Approximate values from a learned model for real and hypothetical materials (not first-principles results)

ML-DFT-r2SCAN run on TiN contact to InAs (001) finished: interface energy = 1.67 J m⁻²
ML-DFT-r2SCAN run on ScPd2Ga contact to F-terminated diamond (001) finished: interface energy = -2.87 J m⁻²